Machine-learning estimates, not calculations

* diamond cubic Si in Fd-3m, O on Si's site next to interstitial Cu: surrogate HSE complex binding energy for (O_Si-Cu_i)^{0} from O_Si^{0} + Cu_i^{0} (energy released on pairing) 1.51 eV
* monoclinic zirconia in P21/c, no. 14, Sc replacing Zr paired with an interstitial Li atom: ML-estimated HSE complex binding energy for Fermi level at the host's own trapped hole's level (energy released on pairing) 0.12 eV
* 2H-WS2 in P63/mmc, C on S's site next to interstitial F: surrogate HSE complex binding energy for Fermi level in the middle of the gap (energy released on pairing) 0.32 eV
* rutile germanium dioxide in P42/mnm, no. 136, Mg replacing Ge paired with Si replacing Ge: surrogate HSE complex binding energy for neutral pair from neutral constituents (energy released on pairing) 0.39 eV
* diamond-cubic Ge in Fd-3m, Br on Ge's site next to Ti on Ge's site: surrogate HSE complex binding energy for (Br_Ge-Ti_Ge)^{+3} from Br_Ge^{+3} + Ti_Ge^{0} (energy released on pairing) 0.53 eV
* beta-Ga2O3 in C2/m, Ge on Ga's site next to interstitial Cu: ML-estimated HSE complex binding energy for Fermi level in the middle of the gap (energy released on pairing) -0.31 eV
* alpha-alumina in R-3c, no. 167, Si replacing O paired with Sn replacing Al: estimated HSE complex binding energy for (Si_O-Sn_Al)^{+1} from Si_O^{0} + Sn_Al^{+1} (energy released on pairing) 1.04 eV
* tetragonal hafnium silicate (HfSiO4) in I41/amd, no. 141, As replacing Si paired with an interstitial Cu atom: ML-estimated HSE complex binding energy for (As_Si-Cu_i)^{-2} from As_Si^{-1} + Cu_i^{-1} (energy released on pairing) 1.11 eV